Surrogate-model predictions

Formula & Symmetry & System & Functional & Result \\
\hline
monoclinic HfO$_2$ & P2$_1$/c & In$_\text{Hf}$-Nb$_\text{Hf}$ & estimated HSE06 & complex binding energy for In$_\text{Hf}$′ + Nb$_\text{Hf}^{•}$ → (In$_\text{Hf}$–Nb$_\text{Hf}$)$^{×}$ (> 0 is attractive) 0.34 eV \\
diamond cubic Si & Fd-3m & Ga on Si's site next to interstitial vanadium (V, which isn't a vacancy) & estimated HSE06 & complex binding energy for E$_F$ at the CBM (> 0 is attractive) 0.5 eV \\
wurtzite ZnO & P6$_3$mc & Mg$_\text{Zn}$-K$_\text{i}$ & ML-estimated HSE06 & complex binding energy for E$_F$ at the CBM (> 0 is attractive) 0.05 eV \\
HfZrO4 & Pc & Sr on Hf's site next to interstitial K, an ordered alloy & ML-HSE06 & complex binding energy for E$_F$ at midgap (> 0 is attractive) 0.53 eV \\
alpha-quartz SiO$_2$ & P3$_2$21 & Sc$_\text{Si}$-Na$_\text{i}$ & ML-estimated HSE06 & complex binding energy for E$_F$ at midgap (> 0 is attractive) 1.32 eV \\
4H-SiC & P63mc & interstitial Cl next to interstitial Ni & ML-HSE06 & complex binding energy for neutral defects (> 0 is attractive) 1.51 eV \\
beta-Ga2O3 & C2/m & In on Ga's site next to P on Ga's site & surrogate HSE06 & complex binding energy for Fermi level at the host's own trapped hole's level (> 0 is attractive) 0.08 eV \\
BN & F$\bar{4}$3m & In$_\text{B}$-Mg$_\text{B}$ & surrogate HSE06 & complex binding energy for In$_\text{B}^{×}$ + Mg$_\text{B}$′ → (In$_\text{B}$–Mg$_\text{B}$)′ (> 0 is attractive) -0.23 eV \\
Ge-I & - & Cl$_\text{i}$-O$_\text{i}$ & surrogate HSE06 & complex binding energy for E$_F$ at the CBM (> 0 is attractive) 0.51 eV \\
InGaZnO$_4$ & P2/m & Al$_\text{In}$-Mg$_\text{Zn}$, compositionally ordered alloy & ML-HSE06 & complex binding energy for Al$_\text{In}^{×}$ + Mg$_\text{Zn}^{×}$ → (Al$_\text{In}$–Mg$_\text{Zn}$)$^{×}$ (> 0 is attractive) 0.02 eV \\
hexagonal GaN & - & Be$_\text{Ga}$-Ti$_\text{Ga}$ & ML-HSE06 & complex binding energy for neutral defects (> 0 is attractive) 3.04 eV \\